Machine-learning estimates, not calculations

Compound; Theory; Remark; Ideal work of separation [J/m²]
Pnma PtGe(101) on Pm-3m TlCl(110); ML-estimated r²SCAN+rVV10; this method failed a lab check: work of separation; 0.8
cubic Fe3O4(100)/cubic Cu3TaSe4(110); ML-estimated r²SCAN+rVV10; this method failed a lab check: work of separation; 0.7
inverse perovskite Ti3AlN(110)/tetragonal TlInTe2(110); ML-estimated r²SCAN+rVV10; this method failed a lab check: work of separation; 2.7
orthorhombic Ba2ZnAs2(110)/tetragonal CuGaSe2(101); ML-estimated r²SCAN+rVV10; -; 0.8
CsCl-type YbPd(110)/monoclinic InTaO4(010); ML-estimated r²SCAN+rVV10; this method failed a lab check: work of separation; 2.1
face-centered cubic Ac(100)/hexagonal LiPd(10-11); ML-estimated r²SCAN+rVV10; -; 1.9
monoclinic TaSb2(20-1)/rhombohedral PdCoO2(01-15); ML-estimated r²SCAN+rVV10; -; 2.4
tetragonal BaO2(110)/β-ThCl4(001); ML-estimated r²SCAN+rVV10; -; 0.7
orthorhombic Ti3B4(001)/zinc-blende BN(110); ML-estimated r²SCAN+rVV10; this method failed a lab check: work of separation; 2.5
SiC(110) [F-43m]/cubic Xe(111); ML-estimated r²SCAN+rVV10; -; 0.2
In(101)/O-ended PdCoO2(0001); ML-estimated r²SCAN+rVV10; this method has passed no lab check, and failed one on pairs that react; 2.8
P63/mmc Cr2AlC(0001) on Fm-3m Co2MnGe(100); ML-estimated r²SCAN+rVV10; -; 5.6
trigonal BaSb2O6(10-11)/α-GaF3(01-12); ML-estimated r²SCAN+rVV10; -; 0.9
hexagonal Zn(0001)/monoclinic BaBiO3(10-1); ML-estimated r²SCAN+rVV10; this method failed a lab check: work of separation; 1.6
rhombohedral LiPb(10-11)/rhombohedral ZnTiO3(10-14); ML-estimated r²SCAN+rVV10; this method failed a lab check: work of separation; 1.3
Pm-3m FeNi3(111) on P-3m1 SnSe2(0001); ML-estimated r²SCAN+rVV10; this method failed a lab check: work of separation; 2.3
Fm-3m PrH2(111) on Fm-3m CeO2(111); ML-estimated r²SCAN+rVV10; this method failed a lab check: work of separation; 2.4
cubic TaC(100)/MgCu2-type YNi2(100); ML-estimated r²SCAN+rVV10; -; 2.9
orthorhombic ZrGe2(010)/tetragonal CuGaS2(110); ML-estimated r²SCAN+rVV10; this method failed a lab check: work of separation; 1.6
monoclinic As2Te3(100)/rhombohedral KBrO3(11-20); ML-estimated r²SCAN+rVV10; -; 0.2
orthorhombic perovskite BaTiO3(010)/cubic perovskite RbCaF3(110); ML-estimated r²SCAN+rVV10; -; 1.1
orthorhombic MoGe2(101)/cubic BeS(110); ML-estimated r²SCAN+rVV10; this method failed a lab check: work of separation; 0.8
face-centered cubic Rh(110)/chalcopyrite CuAlTe2(110); ML-estimated r²SCAN+rVV10; this method failed a lab check: work of separation; 2.5
K(110)/ScN(001); ML-estimated r²SCAN+rVV10; this method failed its lab check; 0.4
tetragonal Mo2B(001)/cubic RuS2(100); ML-estimated r²SCAN+rVV10; this method failed a lab check: work of separation; 3.8
tetragonal Mo2B(211)/cubic NaCl(100); ML-estimated r²SCAN+rVV10; this method failed a lab check: work of separation; 0.6
F-43m AlSb(111)B on R-3c CaCO3(0001); ML-estimated r²SCAN+rVV10; -; 0.7
cubic TiIr3(100)/cubic CoAl(110); ML-estimated r²SCAN+rVV10; -; 5.2
B2 SmRh(100)/cubic Laves phase PrMg2(110); ML-estimated r²SCAN+rVV10; -; 3.2
rutile-type IrO2(100)/hexagonal MnAs(10-10); ML-estimated r²SCAN+rVV10; -; 2.4
Fm-3m Cu(111) on F-43m InSb(110); ML-estimated r²SCAN+rVV10; this method failed a lab check: work of separation; 1.5
hexagonal Re(0001)/full-Heusler Co2MnAl(111); ML-estimated r²SCAN+rVV10; -; 5